## VZn4Mo3Ru2Rh6 in P4/nmm, (103) surface
ML-DFT (r2SCAN) results
surface energy γ: 2.3 J m⁻²

## Ga8MgCu7Te16(101) surface in I-4
ML-DFT (r2SCAN) results
surface energy γ: 0.4 J m⁻²

## Sn2Th3S3(110) surface in I4/mmm
ML-r2SCAN+rVV10 results
surface energy γ: 1.0 J m⁻²

## Zn7Y6BaN14(3-1-24) surface in R-3
ML-DFT (r2SCAN) results
surface energy γ: 1.0 J m⁻²

## ScLa7N8 in Cm, (001) surface
ML-DFT (r2SCAN) results
surface energy γ: 0.8 J m⁻²

## ULu2O6(30-32) surface in P321
ML-DFT (r2SCAN) results
surface energy γ: 1.1 J m⁻²

## SnTi2N(10-12) surface in P6_3/mmc
ML-DFT (PBEsol) results
surface energy γ: 1.6 J m⁻²

## MoLaBa2O6(131) surface in C2/m
ML-DFT (r2SCAN) results
surface energy γ: 0.8 J m⁻²